At the ML-r2SCAN+rVV10 level, the (310) surface of Ag2ZnSeI2 in Cmc21 shows an IP of 5.89 eV.
At the ML-DFT (PBEsol) level, orthorhombic Li16Ca3Ag6Pb6 in Cmmm shows a bulk resistivity at room temperature of 30.2 micro-ohm cm.
At the ML-r2SCAN+rVV10 level, P63/m praseodymium bromide (10-10)/Fm-3m lithium oxide (111) (remark: this method failed a lab check) shows a work of separation W_sep of 0.12 J m-2.
According to ML-r2SCAN meta-GGA, the (113) surface of Sc5ZrGa6 in Cmmm has an E_surf of 1.36 J m-2.